Approximate values from a learned model for possibly hypothetical materials

melt-quenched amorphous La-Ta-Si-O (cation ratio La:Ta:Si = 48:28:24) by ML-r2SCAN meta-GGA (remark: a learned potential made the glass) => static dielectric constant 17
melt-quenched amorphous (Ge0.73Si0.27)O2 by ML-r2SCAN meta-GGA (remark: a learned potential made the glass) => static dielectric constant 5.0
melt-quenched amorphous Ti-Ge-Ga-La-O (cation ratio Ti:Ge:Ga:La = 50:35:7:8) by ML-r2SCAN meta-GGA (remark: a learned potential made the glass) => static dielectric constant 17
melt-quenched amorphous Nb31.5O47.9N20.5 by ML-r2SCAN meta-GGA (remark: a learned potential made the glass) => static dielectric constant 30